Within ML-DFT-HSE06, Cs2AgYF6 in Fm-3m, No. 225 is found to have a predicted band gap of 5.39 eV. K2BeSiTe2Se2 in Fmm2, No. 42 was studied in ML-DFT-HSE06, where its predicted band gap equals 2.28 eV. Tl9In3Ga4O24 in P-1, No. 2 was studied in ML-DD-r2SCANH with spin-orbit coupling, where its predicted band gap equals 1.49 eV. LiC2O4N5·2H2O in P1 was studied in ML-DFT-HSE06, where its predicted band gap equals 3.58 eV. CuGa6AsS5 in P31m, No. 157 was studied in ML-DFT-HSE06, where its predicted band gap equals 1.59 eV. Hf3Se in Cmcm was studied in ML-DFT-HSE06, where its predicted band gap equals 0.00 eV. Within ML-DFT-HSE06, Th2VSiGe2 in I4/m is found to have a predicted band gap of 0.00 eV. C14H18O7 in P21 was studied in ML-DFT-HSE06, where its predicted band gap equals 5.25 eV. Within an ML model of an optimally tuned hybrid with spin-orbit coupling, Y4GaN5 in R-3m, No. 166 is found to have a predicted band gap of 1.48 eV. Sr2TeAt2 in P-3m1, No. 164 was studied in ML-DFT-HSE06, where its predicted band gap equals 3.25 eV. Within ML-DFT-HSE06, LiBa2TcH6 in P-3m1, No. 164 is found to have a predicted band gap of 2.56 eV. ZnS2I in P2_1/c, No. 14 was studied in ML-DFT-HSE06, where its predicted band gap equals 2.74 eV. Within ML-DFT-HSE06, Ba16Zr3Ti12RuO48 in R3m is found to have a predicted band gap of 2.27 eV. NaBi5Mg4W4O24 in Cm, No. 8 was studied in ML-DFT-HSE06, where its predicted band gap equals 3.72 eV. Within ML-DFT-HSE06, Hg3HfO2F6 in R-3m is found to have a predicted band gap of 2.61 eV. Within ML-DFT-HSE06, YbBiCl6 in C2, No. 5 is found to have a predicted band gap of 2.89 eV.